Machine-learning estimates for materials that may not exist.

At the ML-r2SCAN+rVV10 level, monolayer ZrS2 on Rh(100) shows a unrelaxed work of separation of 2.31 J/m². At the ML-r2SCAN+rVV10 level, Ga(010)/ML GaTe shows a unrelaxed work of separation of 0.41 J/m². At the ML-r2SCAN+rVV10 level, IrTe₂/ML SnS shows a unrelaxed work of separation of 0.39 J/m². According to ML-r2SCAN+rVV10, Rh(111)/ML WSi₂N₄ has a unrelaxed work of separation of 0.54 J/m². At the ML-r2SCAN+rVV10 level, Au(111)/ML α-In₂Se₃ (tetrahedral In down) shows a unrelaxed work of separation of 0.51 J/m². At the ML-r2SCAN+rVV10 level, monolayer WS2 on Nb2CS2 shows a unrelaxed work of separation of 0.33 J/m². At the ML-r2SCAN+rVV10 level, PtTe₂/ML WSSe (S side down) shows a unrelaxed work of separation of 0.29 J/m². According to ML-r2SCAN+rVV10, monolayer MoSe2 on ZrSiSe has a unrelaxed work of separation of 0.29 J/m². At the ML-r2SCAN+rVV10 level, monolayer Sb2Te3 on Ti3C2Cl2 shows a unrelaxed work of separation of 0.22 J/m². At the ML-r2SCAN+rVV10 level, Td-WTe₂/ML HfS₂ shows a unrelaxed work of separation of 0.25 J/m². At the ML-r2SCAN+rVV10 level, Sb(0001)/ML ZrS₃ shows a unrelaxed work of separation of 0.28 J/m². According to ML-r2SCAN+rVV10, Ta(110)/ML HfSe₂ has a unrelaxed work of separation of 1.86 J/m². According to ML-r2SCAN+rVV10, monolayer BiOI on graphite has a unrelaxed work of separation of 0.26 J/m². According to ML-r2SCAN+rVV10, monolayer arsenene on Ag(110) has a unrelaxed work of separation of 0.84 J/m². At the ML-r2SCAN+rVV10 level, monolayer phosphorene on Tl(10-10) shows a unrelaxed work of separation of 0.48 J/m². According to ML-r2SCAN+rVV10, Ru(101̄0)/ML SnS has a unrelaxed work of separation of 3.16 J/m². At the ML-r2SCAN+rVV10 level, ZrSiTe/ML PbI₂ shows a unrelaxed work of separation of 0.19 J/m². At the ML-r2SCAN+rVV10 level, monolayer α-In2Se3 (tetrahedral In down) on Re(0001) shows a unrelaxed work of separation of 3.04 J/m². According to ML-r2SCAN+rVV10, Sb(0001)/ML WSSe (Se side down) has a unrelaxed work of separation of 0.25 J/m². According to ML-r2SCAN+rVV10, monolayer SnS2 on Cd(0001) has a unrelaxed work of separation of 0.55 J/m². According to ML-r2SCAN+rVV10, ZrSiS/ML InSe has a unrelaxed work of separation of 0.30 J/m². According to ML-r2SCAN+rVV10, NiAl(110)/ML GeS has a unrelaxed work of separation of 1.31 J/m². According to ML-r2SCAN+rVV10, PdTe₂/ML SnS₂ has a unrelaxed work of separation of 0.24 J/m². According to ML-r2SCAN+rVV10, TaN(100)/ML MoSe₂ has a unrelaxed work of separation of 1.36 J/m².